{"formula": "Pnma NiSi(001) on I4/mmm Ba2ZnN2(110)", "xc": "ML-r²SCAN+rVV10 with HSE06 band edges", "remark": "this method failed a lab check", "φ_Bn [eV]": -0.05}
{"formula": "P21/c Co2Al9(001) on Pnma BaCO3(100)", "xc": "ML-r²SCAN+rVV10 with HSE06 band edges", "remark": "this method failed a lab check", "φ_Bn [eV]": 1.93}
{"formula": "Pnnm PtGe2(010) on Fd-3m S(111)", "xc": "ML-r²SCAN+rVV10 with HSE06 band edges", "remark": "this method failed a lab check", "φ_Bn [eV]": 1.28}
{"formula": "CuBr(110) with a Ti5Si3(10-10) overlayer", "xc": "ML-r²SCAN+rVV10 with HSE06 band edges", "remark": "this method failed a lab check", "φ_Bn [eV]": 0.73}
{"formula": "monoclinic BiVO4(11-1) with a Zr(0001) overlayer, lattice match 4", "xc": "ML-r²SCAN+rVV10 with HSE06 band edges", "remark": "this method failed a lab check", "φ_Bn [eV]": 0.21}
{"formula": "Cu2MgSiSe4(010) with a LuRh2(110) overlayer", "xc": "ML-r²SCAN+rVV10 with HSE06 band edges", "remark": "this method failed a lab check", "φ_Bn [eV]": 1.11}
{"formula": "P-6m2 MoC(10-10) on R-3m CaGa2As2(10-14)", "xc": "ML-r²SCAN+rVV10 with HSE06 band edges", "remark": "this method failed a lab check", "φ_Bn [eV]": 0.72}
{"formula": "Ba2ZnAs2(010) with an Au(111) overlayer", "xc": "ML-r²SCAN+rVV10 with HSE06 band edges", "remark": "this method failed a lab check", "φ_Bn [eV]": 0.60}
{"formula": "Tm2O3(110) with a LaMg2(111) overlayer", "xc": "ML-r²SCAN+rVV10 with HSE06 band edges", "remark": "this method failed a lab check; 4f levels left out", "φ_Bn [eV]": 1.07}
{"formula": "Si(111) with a V2C(010) overlayer", "xc": "ML-r²SCAN+rVV10 with HSE06 band edges", "remark": "this method failed a lab check", "φ_Bn [eV]": 0.46}
{"formula": "I4/mmm Pt2Si(112) on P-421m BaS3(100)", "xc": "ML-r²SCAN+rVV10 with HSE06 band edges", "remark": "this method failed a lab check", "φ_Bn [eV]": 1.28}
{"formula": "cubic PbTiO3(100) with a Mo5Si3(100) overlayer", "xc": "ML-r²SCAN+rVV10 with HSE06 band edges", "remark": "this method failed a lab check", "φ_Bn [eV]": 0.31}
{"formula": "ScTaO4(010) with a LaCu2(10-11) overlayer", "xc": "ML-r²SCAN+rVV10 with HSE06 band edges", "remark": "this method failed a lab check", "φ_Bn [eV]": 1.02}
{"formula": "Bi2MoO6(100) with an Ag(100) overlayer", "xc": "ML-r²SCAN+rVV10 with HSE06 band edges", "remark": "this method failed a lab check", "φ_Bn [eV]": 0.13}
{"formula": "BaSi2O5(100) with a Cu2GeTe3(010) overlayer", "xc": "ML-r²SCAN+rVV10 with HSE06 band edges", "remark": "this method failed a lab check", "φ_Bn [eV]": 4.69}
{"formula": "AlInP2(100) [zincblende (110)] with a Co2MnAl(100) overlayer", "xc": "ML-r²SCAN+rVV10 with HSE06 band edges", "remark": "this method failed a lab check", "φ_Bn [eV]": 0.98}
{"formula": "P63/mmc Hf(10-11) on P4/nmm AcOBr(001)", "xc": "ML-r²SCAN+rVV10 with HSE06 band edges", "remark": "this method failed a lab check", "φ_Bn [eV]": 1.03}
{"formula": "RbAgO(100) with a SrHg(100) overlayer", "xc": "ML-r²SCAN+rVV10 with HSE06 band edges", "remark": "this method failed a lab check", "φ_Bn [eV]": 0.37}
{"formula": "SrTiO3(110) with a TiC(100) overlayer", "xc": "ML-r²SCAN+rVV10 with HSE06 band edges", "remark": "this method failed a lab check", "φ_Bn [eV]": 0.25}
{"formula": "CaS(100) with a NbAs(101) overlayer", "xc": "ML-r²SCAN+rVV10 with HSE06 band edges", "remark": "this method failed a lab check", "φ_Bn [eV]": 0.93}
{"formula": "Zr2N2S(0001) with a Be(0001) overlayer", "xc": "ML-r²SCAN+rVV10 with HSE06 band edges", "remark": "this method failed a lab check", "φ_Bn [eV]": -0.16}
{"formula": "Pnma IrSi(011) on P4/nmm NdOCl(001)", "xc": "ML-r²SCAN+rVV10 with HSE06 band edges", "remark": "this method failed a lab check; 4f levels left out", "φ_Bn [eV]": 2.40}
{"formula": "Pmmn TaNi3(010) on P4/nmm BaHCl(001)", "xc": "ML-r²SCAN+rVV10 with HSE06 band edges", "remark": "this method failed a lab check", "φ_Bn [eV]": 1.45}
{"formula": "Ba3In2O6(001) with a SrPd5(10-10) overlayer", "xc": "ML-r²SCAN+rVV10 with HSE06 band edges", "remark": "this method failed a lab check", "φ_Bn [eV]": -0.06}
{"formula": "As2Se3(010) with a NiGe(101) overlayer", "xc": "ML-r²SCAN+rVV10 with HSE06 band edges", "remark": "this method failed a lab check", "φ_Bn [eV]": 1.12}
{"formula": "AlF3(0001) with a ZrRu(110) overlayer", "xc": "ML-r²SCAN+rVV10 with HSE06 band edges", "remark": "this method failed a lab check", "φ_Bn [eV]": 3.17}
{"formula": "CaF2(111) with a NiSb2(010) overlayer", "xc": "ML-r²SCAN+rVV10 with HSE06 band edges", "remark": "this method failed a lab check", "φ_Bn [eV]": 4.36}
{"formula": "CuAlSe2(101) with a VB2(10-11) overlayer", "xc": "ML-r²SCAN+rVV10 with HSE06 band edges", "remark": "this method failed a lab check", "φ_Bn [eV]": 1.16}
{"formula": "Cmcm CaAg(111) on P-3m1 BaMg2As2(10-11)", "xc": "ML-r²SCAN+rVV10 with HSE06 band edges", "remark": "this method failed a lab check", "φ_Bn [eV]": 0.26}
{"formula": "rhombohedral Ga2O3(01-12) with a TiSi2(010) [Cmcm] overlayer", "xc": "ML-r²SCAN+rVV10 with HSE06 band edges", "remark": "this method failed a lab check", "φ_Bn [eV]": 0.67}
{"formula": "KLaO2(10-14) with a ZrC(100) overlayer", "xc": "ML-r²SCAN+rVV10 with HSE06 band edges", "remark": "this method failed a lab check", "φ_Bn [eV]": 2.29}
{"formula": "Pm-3m YMg(100) on R-3m LaCuO2(01-12), fit 2", "xc": "ML-r²SCAN+rVV10 with HSE06 band edges", "remark": "this method failed a lab check", "φ_Bn [eV]": 0.70}